Within ML-hybrid DFT (HSE06), AuAl31O48 in R3 is found to have an ε∞ of 3.33.
Within ML-DFT (r2SCAN), Hf9Sc8Nb2Re6 in Pmmm is found to have a predicted bandgap of 0.00 eV.
Within ML-hybrid DFT (HSE06), Li2Ta3Fe2Co2Ge3 in P-1 is found to have a predicted bandgap of 1.22 eV.
Within ML-DFT (r2SCAN), ScZnAl2 in Ama2 is found to have a predicted bandgap of 0.00 eV.